Surrogate-model predictions

CdTe (space group F-43m), Nb migration by the vacancy mechanism, zinc-blende, on Cd's site, paired with a vacancy of Cd, charge +1
functional: ML-predicted r2SCAN
migration barrier: 1.48 eV

ZrO2 (space group P21/c), Al migration by the interstitial mechanism, monoclinic, charge +3
functional: ML-estimated r2SCAN
migration barrier: 2.24 eV

wurtzite ZnO, diffusion of the P_{O}-V_{O} complex, singly negative
functional: ML-predicted r2SCAN
migration barrier: 2.85 eV

3C-SiC, diffusion of the Hf_{Si}-V_{Si} complex, singly positive
functional: ML-estimated r2SCAN
migration barrier: 5.88 eV

tetragonal SnO, diffusion of interstitial Pt, net charge 0
functional: surrogate HSE06
migration barrier: 0.92 eV

GaAs (space group F-43m), Si migration by the interstitial mechanism, zinc-blende, charge +4
functional: ML-predicted HSE06
migration barrier: 1.62 eV

GeO2 (space group P3121), Mo migration by the interstitial mechanism, α-quartz, charge +1
functional: surrogate HSE06
migration barrier: 1.01 eV

α-quartz SiO2, diffusion of interstitial Te, doubly negative
functional: surrogate r2SCAN
migration barrier: 0.59 eV

rhombohedral LiTaO3, diffusion of interstitial S, net charge 0
functional: ML-predicted r2SCAN
migration barrier: 0.75 eV

WC-type TaN, diffusion of the Pd_{N}-V_{N} complex
functional: ML-predicted r2SCAN
migration barrier: 4.8 eV

Si (space group Fd-3m), Ru migration by the vacancy mechanism, diamond-cubic, on Si's site, paired with a vacancy of Si, charge -2
functional: ML-estimated r2SCAN
migration barrier: 1.8 eV

orthorhombic YF3, diffusion of interstitial Ni, singly positive
functional: surrogate r2SCAN
migration barrier: 1.22 eV

polar orthorhombic HfO2, diffusion of interstitial vanadium, triply positive
functional: surrogate r2SCAN
migration barrier: 2.5 eV

fcc Ni, diffusion of the Pt_{Ni}-V_{Ni} complex
functional: ML-r2SCAN
migration barrier: 1.42 eV

β-Ga2O3, diffusion of interstitial W, net charge 0
functional: surrogate r2SCAN
migration barrier: 1.14 eV